Surrogate-model predictions

Lutetium in place of one hafnium atom paired with an yttrium atom occupying a hafnium site in HfO2 in Pca21 was studied in surrogate HSE06 (remark: shallow levels aren't counted), where its transition level above valence band (+1/0) equals 0.48 eV.
Within ML-estimated HSE06, the O_i-O_i complex in Ge-I is found to have a charge-conserving binding energy for O_i(0) + O_i(0) → O_i–O_i(0) of 0.6 eV.
Within estimated HSE06, a nearest-neighbor pair of an extra, interstitial Mn atom and Ga at an O site in monoclinic ZrO2 (remark: shallow levels aren't counted) is found to have a transition level above valence band (+5/+4) of 1.93 eV.
Within ML-estimated HSE06, interstitial Ni [+2] in 4H-SiC is found to have an energy barrier for diffusion (excluding formation) of 2.38 eV.
One Na atom in an interstitial position immediately neighbouring Hf occupying one Al site in alpha-Al2O3 in R-3c was studied in ML-estimated HSE06 (remark: shallow levels aren't counted), where its transition level for -1/-2 relative to the VBM equals 7.71 eV.
Within ML-predicted HSE06, the Ag_Si-Zn_Si complex in beta-Si3N4 in P63/m (remark: shallow levels aren't counted) is found to have a transition level above valence band (-3/-4) of 2.95 eV.
The Ge-on-Ga substitution in the first coordination shell of the Ta-on-Ga substitution in wurtzite GaN was studied in ML-predicted HSE06 (remark: shallow levels aren't counted), where its transition level for +2/+1 relative to the VBM equals 2.51 eV.
The vanadium interstitial adjacent to a Ga-on-Zn substitution in zinc(II) oxide was studied in ML-HSE06 (remark: shallow levels aren't counted), where its (3+/2+) charge transition level above the VBM equals 1.44 eV.
Within ML-predicted HSE06, the nearest-neighbour pair of substitutional Zn on the Si site and a single Al atom replacing Si in α-quartz SiO2 is found to have a binding energy (positive if they attract) (between neutral defects) of 1.19 eV.
Within estimated HSE06, the nearest-neighbour pair of one N atom in place of a host Si atom and Mg substituting for Si in silicon is found to have a binding energy (positive if they attract) (between neutral defects) of 2.41 eV.
The Al interstitial adjacent to Te at a site normally held by N in wurtzite AlN was studied in ML-estimated HSE06 (remark: shallow levels aren't counted), where its ε(+2/+1) − E_V equals 4.39 eV.
Hf on Zn's site next to interstitial H in crystalline InGaZnO4, with Ga and Zn ordered in rows was studied in ML-predicted HSE06, where its fixed-charge binding energy for Hf_Zn(+2) + H_i(+1) → Hf_Zn–H_i(+3) equals -0.48 eV.
The Br-on-As substitution directly beside Fe at a site normally held by Ga in zinc-blende GaAs was studied in ML-estimated HSE06 (remark: shallow levels aren't counted), where its ε(+1/-1) − E_V equals 1.32 eV.